Estimates, from a fitted model

# ML-estimated band gap [electron volts]; ML-estimated enthalpy of formation from the elements [eV per atom]; ML-estimated bulk modulus [gigapascals]; ML-estimated thermal conductivity [W/(m K)]
Cs₂ZnSe₂ = 3.5 -1.3 18.6 0.72
Ba3Sc9S4Se12 = 1.7 -2.1 62 1.57
Tb$_4$Si$_2$S$_{2.97}$Cl$_{0.03}$O$_7$ = 3.6 -3.2 121 2.39
BiI$_{0.19}$Br$_{0.81}$ = 0.25 -0.47 20.1 0.60
InYb$_6$PS$_{13}$ = 1.9 -1.7 63 1.03
B3Cu5Mo3O9F19 = 3.0 -2.2 28.1 1.78
PbPS$_{0.6}$Te$_{2.4}$ = 1.0 -0.22 27.7 0.62
K$_{0.3}$Rb$_{0.7}$AuS = 2.5 -0.79 16.5 0.78
Al1.251In0.834S3 = 3.1 -1.1 38.0 1.50
Sm$_2$PrKGeS$_7$ = 2.6 -1.8 52 0.83
MnGa$_{1.9}$Sc$_{0.1}$Se$_4$ = 2.5 -0.8 43.0 2.33
NiAs$_2$C$_2$O$_2$ = 2.1 -0.33 23.6 5.7
KAs$_{3.92}$P$_{0.08}$IO$_6$ (P6/mmm, #191) = 3.2 -1.4 26.4 2.28
BiBr0.86I0.14O = 2.2 -1.2 42.0 0.86
Ag$_2$Hf$_2$Se$_2$S$_3$ = 1.4 -1.1 68 0.85
Mg0.1Sc2Cd0.9S4 = 2.4 -1.8 83 3.51
KZrNa0.6Cu0.4Se3 = 1.2 -1.4 35.6 0.86
AlSiAgSe$_4$ (I$\bar{4}$, #82) = 2.9 -0.68 40.8 0.71
Mg$_7$Si$_2$Ag$_3$As$_3$O$_{17}$ = 3.9 -2.3 99 1.56
InNaGeS$_4$ = 3.0 -0.8 24.2 1.60
Sr$_5$Cd$_{1.75}$Ca$_{0.25}$Sb$_5$F = 0.62 -1.2 42.4 0.78
WTaLiO$_6$ = 3.7 -2.6 135 3.70
Ca4OCl1.5F4.5 = 7.8 -3.8 72 2.25
CaSe$_4$As$_2$ = 1.5 -0.69 29.6 1.09